{"compound": "Fm-3m K2Te(110) on P63/mmc Cr2AlC(0001)", "method": "ML-r2SCAN+rVV10", "remark": "this method failed a lab check", "work of separation [J m⁻²]": 1.36}
{"compound": "Na₂PtO₂(001) covered by Be(0001)", "method": "ML-r2SCAN+rVV10", "remark": "this method failed a lab check", "work of separation [J m⁻²]": 0.69}
{"compound": "YF₃(010) covered by CaTa₄O₁₁(101̄2)", "method": "ML-r2SCAN+rVV10", "remark": "this method failed a lab check", "work of separation [J m⁻²]": 1.00}
{"compound": "hexagonal GaN(101̄0) covered by hexagonal Co(101̄0)", "method": "ML-r2SCAN+rVV10", "remark": "this method failed a lab check", "work of separation [J m⁻²]": 2.54}